Formula, Space group, System, Theory, Remark, Result
P63/mmc Lu(0001) on P-421m BaS3(100), -, -, ML-r2SCAN+rVV10 with HSE06 band edges, this method failed a lab check, φ_Bn 1.02 eV
(107) TiMo2Fe3In surface, P4/mmm, -, ML-DFT (r2SCAN), -, workfunction 4.45 eV
KBaMnUO6, P1, -, ML-DFT (r2SCAN), -, static dielectric constant 19.8
C17H18O3, P-1, -, ML-r2SCAN+rVV10, -, effective mass of electrons 8.2 m_e
Sr3LaH9, P3m1, -, ML-DFT (r2SCAN), -, m_h 0.78 m_e
CaIn, Pm-3m, -, ML-DFT (r2SCAN), without LO-TO splitting, highest Γ-point phonon frequency 162 cm-1
ordered Mg0.4Zn0.6Te, C2, -, ML-hybrid DFT (HSE06), -, optical permittivity ε_opt 6.30
Na5Sm4Si4O16F, I-4, at 300 K, ML-DFT (r2SCAN), -, κ_lat without phonon-isotope scattering 1.35 W m⁻¹ K⁻¹
MgS/AlAs0.5625P0.4375 on GaAs(001), -, -, ML-HSE06 + SOC, this method failed a lab check, CBO (second layer − the first layer) -0.43 eV
Rh impurity in Al at T = 800 K, -, -, ML-DFT (r2SCAN), -, grain-boundary segregation free energy ΔG_seg -0.51 eV
Hf3Ni6Cu2, Im-3m, -, ML-DFT (r2SCAN), -, bulk modulus B 178 GPa
monolayer SnO on Pd(110), -, -, ML-r2SCAN+rVV10 with HSE06 band edges, this method failed a lab check, φ_Bn 2.19 eV